{"compound": "largely disordered Al3Au deposited on a-HfO2, with 4.5 O/nm² at the interface", "method": "ML-r²SCAN", "remark": "a learned potential made the glass", "rigid work of separation [J/m2]": 3.19}
{"compound": "Zr17Li28N32", "space_group": "Cm, monoclinic", "method": "ML-r²SCAN", "bulk elastic modulus [GPa]": 144}
{"compound": "germanium-arsenic-tellurium-selenium glass (23 at.% Ge, 57 at.% As, 7 at.% Te and 13 at.% Se)", "method": "an ML model of a learned potential", "mass density (ρ) [g cm⁻³]": 4.74}
{"compound": "ScSiO3", "space_group": "P21/c, monoclinic", "system": "silicon-site niobium", "method": "ML-r²SCAN with HSE06 band edges", "remark": "further charges may be stable", "acceptor ionization energy (-/0) [eV]": 3.82}
{"compound": "Nb18.2Si12.1O69.7 glass", "method": "ML-r²SCAN+rVV10", "remark": "a learned potential made the glass", "energy of formation [eV per atom]": -2.88}
{"compound": "SrCaGa2", "space_group": "Cmcm", "system": "(130) surface", "method": "ML-PBEsol", "work function [eV]": 2.97}
{"compound": "Ru4Zn4VTi3 (1 1 0)", "space_group": "F-43m, cubic", "method": "ML-r²SCAN", "work function [eV]": 4.44}
{"compound": "silver-silicon-tellurium glass (18 at.% Ag, 69 at.% Si and 13 at.% Te)", "method": "ML-r²SCAN+rVV10", "remark": "a learned potential made the glass", "energy of formation [eV per atom]": 0.23}
{"compound": "TaRu(101) [P4/mmm]/NdAlO3(11-20) [R-3c]", "method": "ML-r²SCAN+rVV10 with HSE06 band edges", "remark": "this method failed a lab check; 4f levels left out", "n-type barrier height [eV]": 1.35}
{"compound": "double perovskite PtMgLa2O6", "system": "magnesium-site palladium", "method": "ML-r²SCAN with HSE06 band edges", "remark": "further charges may be stable", "transition level ε(0/+) measured from the VBM [eV]": 1.88}
{"compound": "niobium", "system": "dilute Cu impurity", "method": "ML-r²SCAN", "solution energy referenced to the solute's elemental chemical potential [eV]": 0.46}
{"compound": "Sn4BiSb3Rh8", "space_group": "P31m, trigonal", "method": "ML-r²SCAN", "Drude plasma frequency [eV]": 4.25}
{"compound": "CdCrO4", "space_group": "P3m1", "system": "at 300 K", "method": "ML-r²SCAN", "κL (isotopically pure) [W/(m·K)]": 1.43}
{"compound": "OsAs2(001) [Pnnm] on top of MoTe2(0001) [P63/mmc]", "method": "ML-r²SCAN+rVV10 with HSE06 band edges", "valence band discontinuity ΔEv (positive if higher in OsAs2) [eV]": 0.26}
{"compound": "CaSr2TeO6", "space_group": "Fm-3m, cubic", "system": "missing tellurium atom, in the growth that favours it most", "method": "ML-r²SCAN with HSE06 band edges", "remark": "further charges may be stable", "formation energy with the Fermi level at midgap [eV]": 6.81}
{"compound": "FeMn2B6 (10-10)", "space_group": "P63/mmc, hexagonal", "method": "ML-r²SCAN", "meta-GGA (r2SCAN) adsorption energy for *O [eV]": -0.93}